Estimated by a model fitted to DFT

formula & space group & system & method & migration barrier [eV] \\
\hline
Y2O3 & Ia-3 & Na migration by the interstitial mechanism, bixbyite, charge +1 & surrogate r²SCAN & 1.27 \\
ordered zincblende As$_2$GaIn & P-4m2 & diffusion of interstitial H, 1- charge state & ML-predicted r²SCAN & 0.79 \\
BeO & P63mc & Sb migration by the interstitial mechanism, wurtzite, charge +1 & ML-r²SCAN & 1.34 \\
TiO2 & I41/amd & F migration by the vacancy mechanism, anatase, on O's site, paired with a vacancy of O, charge +1 & ML-r²SCAN & 2.35 \\
tetragonal O$_2$Zr & P4$_2$/nmc & diffusion of interstitial Sn, 4+ charge state & surrogate r²SCAN & 2.51 \\
β-Ga$_2$O$_3$ & C2/m & $\mathrm{v_{Ga}}$-mediated $\mathrm{Ta_{Ga}}$ diffusion, 1- charge state & ML-r²SCAN & 2.75 \\
diamond-cubic Ge & Fd-3m & diffusion of interstitial K, 1+ charge state & surrogate HSE & 1.33 \\
GaP & F-43m & N migration by the vacancy mechanism, zinc-blende, on P's site, paired with a vacancy of P, charge -1 & ML-predicted HSE & 2.73 \\
zincblende SeZn & F-43m & $\mathrm{v_{Se}}$-mediated $\mathrm{As_{Se}}$ diffusion, 1- charge state & ML-r²SCAN & 2.33 \\
wurtzite GaN & P6$_3$mc & diffusion of interstitial Ag, 1+ charge state & ML-predicted r²SCAN & 0.86 \\
ordered ferroelectric HfO$_4$Zr & Pc & diffusion of interstitial Mn, neutral charge state & ML-estimated HSE & 1.87 \\
bixbyite In$_2$O$_3$ & Ia-3 & diffusion of interstitial N, 1+ charge state & ML-estimated r²SCAN & 1.75 \\
HfO2 & P21/c & In migration by the interstitial mechanism, monoclinic, charge +1 & ML-predicted r²SCAN & 2.19 \\
bulk 2H-S$_2$W & P6$_3$/mmc & diffusion of interstitial Ga, 1+ charge state & ML-predicted HSE & 1.2 \\
rhombohedral AlLaO$_3$ & R-3c & diffusion of interstitial As, 3+ charge state & estimated r²SCAN & 2 \\
YOF & R-3m & Pd migration by the interstitial mechanism, rhombohedral, charge +2 & estimated r²SCAN & 2.03 \\
zincblende AsGa & F-43m & diffusion of interstitial Fe, 2+ charge state & ML-predicted r²SCAN & 0.57 \\
zincblende SZn & F-43m & diffusion of interstitial Ge, 2- charge state & ML-HSE & 1 \\
corundum Al$_2$O$_3$ & R-3c & diffusion of interstitial Fe, neutral charge state & ML-predicted r²SCAN & 2.15 \\
diamond-cubic C & Fd-3m & $\mathrm{v_{C}}$-mediated $\mathrm{Ga_{C}}$ diffusion, neutral charge state & ML-estimated HSE & 9.43 \\
garnet Al$_5$O$_{12}$Y$_3$ & Ia-3d & diffusion of interstitial Cd, neutral charge state & ML-predicted r²SCAN & 0.53 \\
SiC & F-43m & W migration by the interstitial mechanism, 3C, charge 0 & estimated HSE & 2.36 \\
zincblende AlAs & F-43m & diffusion of interstitial B, neutral charge state & estimated HSE & 1.21 \\
cuprite Cu$_2$O & Pn-3m & diffusion of interstitial C, 2- charge state & estimated r²SCAN & 1.17 \\